{"compound": "ScOCl", "space_group": "Pmmn", "system": "nitrogen-on-oxygen substitution", "method": "ML-hybrid DFT (HSE06)", "remark": "further charges may be stable", "(0/−) charge transition level above the VBM [eV]": 1.8}
{"compound": "Na3La(BO3)2", "space_group": "P21/c", "method": "ML-DFT (r2SCAN)", "remark": "without LO-TO splitting", "highest phonon wavenumber at q = 0 (without LO–TO splitting) [cm⁻¹]": 1320}
{"compound": "film of MoW on Al2O3", "method": "ML-DFT (r2SCAN)", "remark": "a learned potential made the glass", "unrelaxed work of separation [J/m2]": 2.3}
{"compound": "Hf2Ga(1 0 3) surface", "space_group": "I4/mmm", "method": "ML-r²SCAN+rVV10", "electron work function [eV]": 4.4}
{"compound": "monolayer h-BN on Ti(0001)", "method": "ML-r²SCAN+rVV10 with HSE06 band edges", "remark": "this method failed a lab check", "φBn [eV]": 1.9}
{"compound": "orthorhombic WF6(1 0 1) surface", "method": "ML-r²SCAN+rVV10", "surface energy [J/m2]": 0.1}
{"compound": "Ag2MgSiTeS3", "space_group": "Cm", "method": "ML-DFT (r2SCAN)", "total (electronic + ionic) dielectric constant": 9}
{"compound": "Ga2SbAs3", "space_group": "I4/mmm", "method": "ML-r²SCAN+rVV10", "bulk modulus B [GPa]": 77}
{"compound": "K3Rb8Na4YI18", "space_group": "P-1", "method": "ML-r²SCAN+rVV10", "hole effective mass mh* [mₑ]": 6}
{"compound": "In0.5Y0.5O1.71Sr0.19/4H-SiC interface", "method": "ML-r²SCAN with hybrid band edges", "remark": "a learned potential made the glass; this method failed a lab check", "conduction band offset (CBO, the insulator relative to the semiconductor) [eV]": -1.3}
{"compound": "KLi2Au3S6(1 1 0) surface", "space_group": "I-4c2", "method": "ML-r²SCAN+rVV10", "surface energy [J/m2]": 0.4}
{"compound": "Pm-3m YMg(100) on I4/mcm Co2B(101)", "method": "ML-r²SCAN+rVV10", "remark": "this method failed a lab check", "ideal work of separation [J/m2]": 3.8}